Y6O [R-3m]; ML-r²SCAN, quasi-harmonic to first order; α_V/3 at 300 K (r2SCAN): 10 ppm/°C
monoclinic Y₂Sr₂O₅ [C2/m, no. 12]; ML-r²SCAN, quasi-harmonic to first order; α_V/3 at 300 K (r2SCAN): 10 ppm/°C
triclinic Al₄InZnAs₅Te [P1, no. 1]; ML-r²SCAN+rVV10; average linear thermal expansivity at T = 300 K: 5 ppm/°C
cubic SnCa₃O [Pm3̄m, no. 221]; ML-r2SCAN; average linear thermal expansivity at T = 300 K: 15 ppm/°C
orthorhombic Mo₆NbHf [Amm2, no. 38]; ML-r²SCAN, quasi-harmonic to first order; α_V/3 at 300 K (r2SCAN): 6 ppm/°C
tetragonal V₄S [P4̄2₁c, no. 114]; ML-r2SCAN; average linear thermal expansivity at T = 300 K: 9 ppm/°C
Sr2GeO4 [P21/c]; ML-r²SCAN, quasi-harmonic to first order; α_V/3 at 300 K (r2SCAN): 11 ppm/°C
tetragonal MnVYGe₂ [I4̄m2, no. 119]; ML-r2SCAN; average linear thermal expansivity at T = 300 K: 11 ppm/°C
orthorhombic InMgAgSe₃ [C222₁, no. 20]; ML-r²SCAN+rVV10, quasi-harmonic to first order; α_V/3 at 300 K (r2SCAN): 4 ppm/°C
monoclinic La₂N [Cc, no. 9]; ML-r2SCAN; average linear thermal expansivity at T = 300 K: 8 ppm/°C
orthorhombic CuNb₂Mg [Imma, no. 74]; ML-r²SCAN, quasi-harmonic to first order; α_V/3 at 300 K (r2SCAN): 11 ppm/°C
SrYGaS4 [Cm]; ML-r²SCAN, quasi-harmonic to first order; α_V/3 at 300 K (r2SCAN): 12 ppm/°C
hexagonal MnNi₂GeO₆ [P6₃/mcm, no. 193]; ML-r²SCAN, quasi-harmonic to first order; α_V/3 at 300 K (r2SCAN): 6 ppm/°C
monoclinic PaYO₄ [P2/c, no. 13]; ML-r2SCAN; average linear thermal expansivity at T = 300 K: 8 ppm/°C
cubic ordered SrSe₀.₂₅S₀.₇₅ [P4̄3m, no. 215]; ML-r2SCAN; average linear thermal expansivity at T = 300 K: 8 ppm/°C
tetragonal Ca₂As [I4/mmm, no. 139]; ML-r²SCAN+rVV10; average linear thermal expansivity at T = 300 K: 17 ppm/°C
cubic MnZr₂Si₂ [I23, no. 197]; ML-r²SCAN, quasi-harmonic to first order; α_V/3 at 300 K (r2SCAN): 8 ppm/°C
Ba5Nb4O15 [P-3m1]; ML-r2SCAN; average linear thermal expansivity at T = 300 K: 13 ppm/°C
cubic ZnNiGe [Im3̄m, no. 229]; ML-r²SCAN, quasi-harmonic to first order; α_V/3 at 300 K (r2SCAN): 16 ppm/°C
orthorhombic Co₃TiSi₂Sb₁₂ [Imm2, no. 44]; ML-r²SCAN, quasi-harmonic to first order; α_V/3 at 300 K (r2SCAN): 10 ppm/°C
trigonal Fe₉Nb₆SiGe₂ [P3m1, no. 156]; ML-r²SCAN, quasi-harmonic to first order; α_V/3 at 300 K (r2SCAN): 8 ppm/°C
SmFeBS3 [P21/m]; ML-r²SCAN, quasi-harmonic to first order; α_V/3 at 300 K (r2SCAN): 12 ppm/°C
orthorhombic ordered Mg₀.₈Cd₀.₂Te [Cmc2₁, no. 36]; ML-r²SCAN, quasi-harmonic to first order; α_V/3 at 300 K (r2SCAN): 6 ppm/°C
monoclinic HfRa₂SO₃ [Cc, no. 9]; ML-r2SCAN; average linear thermal expansivity at T = 300 K: 10 ppm/°C